Machine-learning estimates for known or invented materials (not simulated directly).

With ML-r2SCAN with HSE06 band edges, we obtain for a substitutional F impurity at the O site (F_O) in Sr4Hf3SnO12 (#2) (remark: further charges may be stable) a (1+/0) thermodynamic transition level above the valence band edge of 4.9 eV.
With ML-r2SCAN with HSE06 band edges, we obtain for a K monovacancy (V_K) in K2PaTaO6 (#225) (remark: further charges may be stable) a (1+/0) thermodynamic transition level above the valence band edge of 0.5 eV.
Calculations on Fe on In's site in Cu2In2Te3S (C2) with ML-r2SCAN+rVV10 with HSE06 band edges (remark: further charges may be stable) yield a (1+/0) thermodynamic transition level above the valence band edge of 0.0 eV.
Calculations on a substitutional Ir impurity at the Li site (Ir_Li) in LiSrAs (#62) with ML-HSE06 (remark: further charges may be stable) yield a (1+/0) thermodynamic transition level above the valence band edge of 0.6 eV.
Calculations on Cl on O's site in Ce2ThO6 (Immm) with ML-HSE06 (remark: further charges may be stable) yield a (1+/0) thermodynamic transition level above the valence band edge of 2.9 eV.
With ML-HSE06, we obtain for a substitutional In impurity at the Ca site (In_Ca) in triclinic CaGe2O5 (remark: further charges may be stable) a (1+/0) thermodynamic transition level above the valence band edge of 4.0 eV.
Calculations on a H interstitial (H_i) in Na14Cd2O9 (#147) with ML-r2SCAN with HSE06 band edges (remark: further charges may be stable) yield a (1+/0) thermodynamic transition level above the valence band edge of 2.8 eV.
With ML-r2SCAN with HSE06 band edges, we obtain for a substitutional O impurity at the S site (O_S) in GeSiS4 (#82) (remark: further charges may be stable) a (1+/0) thermodynamic transition level above the valence band edge of 0.2 eV.